The numbers that follow are not calculations or measurements: all are machine-learned estimates of what the specified method would give. Some random noise has been added.

In estimated HSE06, the binding energy of the complex (isolated defects minus complex) for neutral pair from neutral constituents associated with a complex of Pt substituting for Si and F substituting for Si in zinc-blende Si0.5Ge0.5 (F-43m, cubic, an ordered alloy) is about 1.5 eV.
[estimated HSE06] The interstitial trapping energy (energy before capture minus energy after, neutral charge states throughout) for a dopant-vacancy complex of composition Sb2V in diamond cubic silicon (No. 227) with the zinc interstitial attached is 4.2 eV.
The vacancy-dopant cluster binding energy (amount by which the neutral cluster lies below all its isolated neutral parts) obtained with estimated HSE06 for a monovacancy with one Mg and two Ga substituted in its first shell in α-germanium is 2.6 eV.
Estimated interstitial binding energy (relative to the existing neutral cluster and a distant neutral interstitial, positive if bound) for silver at an interstitial site added to a vacant site bordered by two Sn in substitutional positions in Si-I (estimated HSE06): 3.12 eV.
For a system consisting of O on Si's site next to interstitial O in zinc-blende SiGe (F-43m, an ordered alloy), the estimated HSE06 binding energy (positive if they attract) (between neutral defects) is about 1.2 eV.
The estimated HSE06 binding energy of the complex (positive means attraction) for neutral pair from neutral constituents for an interstitial Ru atom paired with Al replacing Si in zinc-blende SiGe (ordered alloy) is 1.50 eV.
For Pd on Ge's site next to interstitial B in zinc-blende SiGe (F-43m, an ordered alloy), the Eb (neutral defects, energy cost of separating the pair) expected from estimated HSE06 is 3.0 eV.
Based on estimated HSE06, the binding energy (positive if they attract) (between neutral defects) for the Pd–O complex (Pd(i)–O(Ge)) in diamond-cubic germanium (Fd-3m, no. 227) is estimated at 1.2 eV.
